A fitted model's guesses (not first-principles results).

ML-DFT-r2SCAN run on SrAs2O6 (space group C2/c), (021) surface, from the bulk band edges finished: VBM depth below vacuum = 7.91 eV
ML-r²SCAN+U run on (20-1) monoclinic MnPbLi4O6 surface (space group C2), from the bulk band edges finished: VBM depth below vacuum = 6.04 eV
ML-DFT-HSE06 run on (011) orthorhombic La3AsN2 surface (space group Pmmn), from the bulk band edges finished: VBM depth below vacuum = 2.70 eV
ML-DFT-r2SCAN run on (013) orthorhombic SrSiB2O6 surface (space group P212121), from the bulk band edges finished: VBM depth below vacuum = 7.41 eV
ML-DFT-r2SCAN run on (112) orthorhombic CoCe2BaN4 surface (space group Cmcm), from the bulk band edges finished: VBM depth below vacuum = 3.02 eV
ML-DFT-r2SCAN run on (101) tetragonal GaMg2CuTe4 surface (space group I-42m), from the bulk band edges finished: VBM depth below vacuum = 5.24 eV
ML-DFT-r2SCAN run on Hf2N2Po (space group P-4m2), (001) surface, from the bulk band edges finished: VBM depth below vacuum = 5.05 eV
ML-DFT-HSE06 run on (11-20) rhombohedral InLaSr3O6 surface (space group R-3c), from the bulk band edges finished: VBM depth below vacuum = 4.68 eV
ML-DFT-HSE06 run on (010) monoclinic LaBiO4 surface (space group Cm), from the bulk band edges finished: VBM depth below vacuum = 7.17 eV
ML-DFT-r2SCAN run on orthorhombic NaB3O5 (sodium triborate) (space group Pna21), (010) surface, from the bulk band edges finished: VBM depth below vacuum = 7.63 eV
ML-r²SCAN+U run on (111) tetragonal Mn3O2F4 surface (space group P42/mnm), from the bulk band edges finished: VBM depth below vacuum = 5.90 eV
ML-DFT-HSE06 run on LaYSc2O6 (space group C2/c), (22-1) surface, from the bulk band edges finished: VBM depth below vacuum = 6.83 eV